Machine-learning estimates, not calculations

NbC(100) grown on cubic TaN(100) by estimated r²SCAN+rVV10 -> work of interfacial separation 3.5 J/m²
NbGa3(001) grown on MoSi2(001) by estimated r²SCAN+rVV10 -> work of interfacial separation 3.13 J/m²
In(110) grown on Ba2ZnAs2(010) by estimated r²SCAN+rVV10 (remark: this method failed a lab check: work of separation) -> work of interfacial separation 0.84 J/m²
Mo(110) grown on Ta2O5(110) by estimated r²SCAN+rVV10 (remark: this method failed a lab check: work of separation) -> work of interfacial separation 1.65 J/m²
FePt(100) grown on CuAl2(110) by estimated r²SCAN+rVV10 -> work of interfacial separation 3.85 J/m²
Nb3Se4(10-10) grown on ScAlO3(100) by estimated r²SCAN+rVV10 (remark: this method failed a lab check: work of separation) -> work of interfacial separation 1.3 J/m²
Co2FeAl(100) grown on ZnTe(110) by estimated r²SCAN+rVV10 (remark: this method failed a lab check: work of separation) -> work of interfacial separation 1.83 J/m²
TiAl3(001) grown on NdRhO3(001) by estimated r²SCAN+rVV10 (remark: this method failed a lab check: work of separation) -> work of interfacial separation 4.2 J/m²
I4/mmm WSi2(001) on I4/mmm Y2BiO2(001) by estimated r²SCAN+rVV10 -> work of interfacial separation 2.78 J/m²
Ge2ON2(100) grown on ScAl3N4(010) [wurtzite (11-20)] by estimated r²SCAN+rVV10 -> work of interfacial separation 3.12 J/m²
Ni3Si(111) grown on SeO2(100) by estimated r²SCAN+rVV10 (remark: this method failed a lab check: work of separation) -> work of interfacial separation 0.79 J/m²
Fm-3m Co2MnGa(100) on P-3m1 Co2AlSi2(01-11) by estimated r²SCAN+rVV10 -> work of interfacial separation 4.06 J/m²
PtSi(101) grown on Co2FeAl(110) by estimated r²SCAN+rVV10 -> work of interfacial separation 3.42 J/m²
VNi3(001) grown on BP(110) by estimated r²SCAN+rVV10 (remark: this method failed a lab check: work of separation) -> work of interfacial separation 3.61 J/m²
hexagonal Co(10-10) grown on NaTmS2(0001) by estimated r²SCAN+rVV10 (remark: this method failed a lab check: work of separation) -> work of interfacial separation 0.96 J/m²
Ti3InN(100) grown on GaO2H(100) by estimated r²SCAN+rVV10 (remark: this method failed a lab check: work of separation) -> work of interfacial separation 1.53 J/m²
Ni3Ge(100) grown on SrCl2(111) by estimated r²SCAN+rVV10 (remark: this method failed a lab check: work of separation) -> work of interfacial separation 0.86 J/m²
AgAlTe2(101) grown on ZrGeO4(112) by estimated r²SCAN+rVV10 -> work of interfacial separation 0.94 J/m²
Pn-3m SiC2N4(111) on P63mc BeO(0001)A by estimated r²SCAN+rVV10 -> work of interfacial separation 1.23 J/m²
Pm-3m LaZn(110) on Im-3m V(110) by estimated r²SCAN+rVV10 -> work of interfacial separation 2.97 J/m²
Te2O5(001) grown on MgSb2O6(101) by estimated r²SCAN+rVV10 -> work of interfacial separation 1.35 J/m²
Cmcm ScGe(010) on Cmc21 HfGeTe4(010) by estimated r²SCAN+rVV10 (remark: this method failed a lab check: work of separation) -> work of interfacial separation 0.89 J/m²
Ti3InN(100) grown on V2AlC(10-10) by estimated r²SCAN+rVV10 -> work of interfacial separation 2.7 J/m²
P6/mmm ThNi2(10-10) on Fm-3m Cs2PbCl6(110) by estimated r²SCAN+rVV10 (remark: this method failed a lab check: work of separation) -> work of interfacial separation 1.75 J/m²